Estimates from a network trained on simulations for real and hypothetical materials:

Compound  Symmetry  Theory  Result
Sr6Sn2SbH  Fm-3m  ML-r2SCAN + spin-orbit coupling  r2SCAN gap with SOC 0.40 eV
La14Zn2Sn12Ru3Cl12  P4mm  ML-r²SCAN  ε_2 at 1.5 eV excluding the intraband (Drude) term 12.5
V2IrRh5  I4/mmm  ML-r²SCAN  bandwidth of spin-wave excitations 272 meV
Ag2Bi8Ge  C2/m  ML-r²SCAN  imaginary dielectric function ε_2(633 nm) 25.6